Provenance: each value below was estimated by a machine-learned model emulating the named method, and none was calculated or measured. Some random noise has been added.

For the total neutral-cluster binding energy of the vacancy-dopant cluster SeBi3V in germanium, ML-predicted HSE06 yields 6.8 eV.
We consider CaF2(111) (fluorite structure) covered first with 6.6 atoms/nm² of N and then with Cu(001) (remark: not checked against measurements), for which the ML-predicted r2SCAN interfacial work of separation is about 0.4 J/m2.
Modelling one Au atom in an interstitial position as a nearest neighbour of one Be atom in place of a host Ti atom in rutile TiO2 with ML-predicted HSE06, one finds that the binding energy (separated minus paired, all defects neutral) is 2.9 eV.
For the defect-pair binding energy of substitutional Ni on the Si site and Fe on the Ge sublattice in adjacent positions in the SiGe, ordered as zinc blende (the real alloy is random) lattice (remark: all defects neutral), ML-predicted HSE06 yields about 0.3 eV.
Method: ML-predicted r2SCAN; property: segregation energy per dopant atom; structure: Ga on the Si sublattice at the interface of Si(001) with an overlayer of W (remark: an idealized interface); value: -1.0 eV.
The short answer is that the ML-predicted HSE06 binding energy for the nearest-neighbour pair of Cr at an interstitial site and the Nb_Si substitutional defect in SiGe (remark: all defects neutral) is 1.66 eV.
Checked the ML-predicted HSE06 binding energy (neutral pair relative to its separate neutral parts, positive if bound) for Ti substituting for Al and Bi on the O sublattice in adjacent positions in the θ-Al2O3 lattice and got 2.82 eV.
Turning to Pt(111) bonded to O-ended PtCoO2(0001) (delafossite structure) with B at a dose of 6.3e14 cm^-2 in between (remark: this method has passed no lab check, and failed one on pairs that react), the ML-predicted r2SCAN+rVV10 film-substrate work of separation (including relaxation, with the impurity remaining on the surface where it is more stable) amounts to about 3.7 J/m2.
For the pairwise binding energy of the Sc interstitial and substitutional H on the As site on neighbouring sites in zinc-blende GaAs (remark: all defects neutral), ML-predicted HSE06 yields 2.1 eV.
The ML-predicted r2SCAN number for the segregation energy (best interface site versus semiconductor bulk, negative values favour pile-up) of Ca on Si(111) with substitutional Te at the interface (remark: an idealized interface) is -2.1 eV.
System: SiGe, ordered as zinc blende (the real alloy is random) with substitutional Nb on the Si site sitting right next to the F-on-Ge substitution; functional: ML-predicted HSE06; pair binding strength (energy by which the neutral pair lies below its separate neutral constituents): 2.7 eV.
For the cluster binding energy (isolated neutral vacancy and dopants minus the neutral cluster) for a complex of one vacancy and two S and one B on adjoining lattice sites in Si (Fd-3m), the ML-predicted HSE06 value is 6.3 eV.
Estimated pair stabilization energy (energy saved by combining two neutral defects into a neutral complex) for substitutional Br on the Si site directly beside an interstitial Hf atom in SiGe (F-43m) (ML-predicted HSE06): about 2.08 eV.
For an interstitial Mn atom placed at the Cr3Si (A15)-on-Si(110) interface (remark: an idealized interface), the solute segregation energy (energy with the dopant at its preferred interface site less that with it in the semiconductor) expected from ML-predicted r2SCAN is about -2.3 eV.
The binding energy (drop in energy from two distant neutral defects to one neutral pair) that ML-predicted HSE06 assigns to a single Na interstitial as a nearest neighbour of a single Y atom replacing Si in SiGe is 2.1 eV.
Entry for the Au(001)/IrSi(011) (MnP structure) interface after the addition of 4.3e14 atoms/cm² of H (remark: this method has passed no lab check, and failed one on pairs that react): ML-predicted r2SCAN+rVV10 work of adhesion (energy per area to part the interface into relaxed surfaces, leaving the impurity where the energy is lower) = 2.2 J/m2.
The ML-predicted r2SCAN+rVV10 relaxed work of separation for a layer of Nb(110) on a substrate of lithium niobate-type LiTaO3(10-10) with 3.6e14 atoms/cm² of C sandwiched between them (remark: this method failed a lab check: a work of adhesion's change between two substrates) is 1.8 J/m2.
